Surrogate-model predictions

Within surrogate r2SCAN+rVV10, a body-centered cubic Mo(100)/body-centered cubic V(100) junction is found to have a work of interfacial separation of 5.22 J m-2. a B2 NdZn(110)/cubic LaRu2(110) junction was studied in surrogate r2SCAN+rVV10, where its work of interfacial separation equals 3.34 J m-2. a monoclinic MgV2O6(001)/tetragonal FeF2(001) junction was studied in surrogate r2SCAN+rVV10, where its work of interfacial separation equals 0.81 J m-2. Within surrogate r2SCAN+rVV10, an orthorhombic GdAlO3(100)/cubic GaP(110) junction is found to have a work of interfacial separation of 1.65 J m-2. Within surrogate r2SCAN+rVV10, a hexagonal Pt2Ge(11-21)/hexagonal Mg(10-11) junction is found to have a work of interfacial separation of 2.88 J m-2. a hexagonal TiSe(10-10)/pyrochlore Bi2Ru2O7(100) junction was studied in surrogate r2SCAN+rVV10, where its work of interfacial separation equals 0.79 J m-2. an orthorhombic GeSe(100)/cubic CdF2(111) junction was studied in surrogate r2SCAN+rVV10, where its work of interfacial separation equals 0.42 J m-2. Within surrogate r2SCAN+rVV10, a face-centered cubic Rh(100)/orthorhombic YSi(111) junction is found to have a work of interfacial separation of 4.19 J m-2. Within surrogate r2SCAN+rVV10, P-3m1 Ag2F(10-10) on I-42d ZnSnAs2(100) (remark: this method failed a lab check: work of separation) is found to have a work of interfacial separation of 1.53 J m-2. an orthorhombic BaAg2(011)/monoclinic HgCdO2(11-1) junction was studied in surrogate r2SCAN+rVV10 (remark: this method failed a lab check: work of separation), where its work of interfacial separation equals 1.2 J m-2. Within surrogate r2SCAN+rVV10, a marcasite-type NiSb2(010)/orthorhombic K2S3(100) junction (remark: this method failed a lab check: work of separation) is found to have a work of interfacial separation of 0.51 J m-2. a CaF2-type NiSi2(111)/cubic ScN(100) junction was studied in surrogate r2SCAN+rVV10 (remark: this method failed a lab check: work of separation), where its work of interfacial separation equals 1.63 J m-2. Within surrogate r2SCAN+rVV10, a bct In(110)/tetragonal Rb2CaH4(001) junction (remark: this method failed a lab check: work of separation) is found to have a work of interfacial separation of 0.4 J m-2. a CrB-type NiB(110)/face-centered cubic Pt(100) junction was studied in surrogate r2SCAN+rVV10, where its work of interfacial separation equals 4.01 J m-2. P-3m1 Sc2C(0001) on R-3m NaYS2(10-14) was studied in surrogate r2SCAN+rVV10 (remark: this method failed a lab check: work of separation), where its work of interfacial separation equals 1.1 J m-2. Within surrogate r2SCAN+rVV10, a rhombohedral RbTbSe2(0001)/zircon GdVO4(100) junction is found to have a work of interfacial separation of 0.32 J m-2. a monoclinic TaSb2(001)/rhombohedral LaAlO3(01-12) junction was studied in surrogate r2SCAN+rVV10 (remark: this method failed a lab check: work of separation), where its work of interfacial separation equals 2.02 J m-2. Within surrogate r2SCAN+rVV10, a tetragonal Mo2N(001)/tetragonal Hf5Te4(110) junction is found to have a work of interfacial separation of 1.78 J m-2. Within surrogate r2SCAN+rVV10, a loellingite FeAs2(101)/defect chalcopyrite ZnAl2Te4(100) junction is found to have a work of interfacial separation of 0.61 J m-2. a rutile-type IrO2(110)/face-centered cubic Pb(100) junction was studied in surrogate r2SCAN+rVV10, where its work of interfacial separation equals 1.81 J m-2. Within surrogate r2SCAN+rVV10, a cubic NiAl(110)/cubic InP(100) junction (remark: this method failed a lab check: work of separation) is found to have a work of interfacial separation of 2.17 J m-2. Within surrogate r2SCAN+rVV10, a B2 HoHg(111)/cubic CoSi2(111) junction is found to have a work of interfacial separation of 2.8 J m-2. an AlB2-type ThNi2(10-10)/tetragonal YSi2(001) junction was studied in surrogate r2SCAN+rVV10, where its work of interfacial separation equals 4.37 J m-2. a cubic Cu3TaS4(110)/cubic AlAs(110) junction was studied in surrogate r2SCAN+rVV10, where its work of interfacial separation equals 0.88 J m-2. a cubic CsAu(110)/cubic CdSe(100) junction was studied in surrogate r2SCAN+rVV10, where its work of interfacial separation equals 0.66 J m-2. a rhombohedral NaInSe2(11-20)/cubic ScN(100) junction was studied in surrogate r2SCAN+rVV10, where its work of interfacial separation equals 0.52 J m-2. Within surrogate r2SCAN+rVV10, a Cu3Au-type HfIr3(100)/cubic GaP(100) junction (remark: this method failed a lab check: work of separation) is found to have a work of interfacial separation of 4.38 J m-2. Within surrogate r2SCAN+rVV10, a cubic LaSb(100)/body-centered cubic Nb(110) junction is found to have a work of interfacial separation of 2.08 J m-2. a tetragonal CuAu(101)/cubic RuAl(100) junction was studied in surrogate r2SCAN+rVV10, where its work of interfacial separation equals 3.49 J m-2. Within surrogate r2SCAN+rVV10, a scheelite-type SrZnF4(001)/tetragonal SrWO4(001) junction is found to have a work of interfacial separation of 1.39 J m-2. Within surrogate r2SCAN+rVV10, a tetragonal TiAlN2(001) [rock salt (100)]/tetragonal Ba2Nb5O9(001) junction is found to have a work of interfacial separation of 3.18 J m-2. Within surrogate r2SCAN+rVV10, a trirutile-type Bi2MgO6(100)/cubic Rb2O(100) junction is found to have a work of interfacial separation of 1.18 J m-2.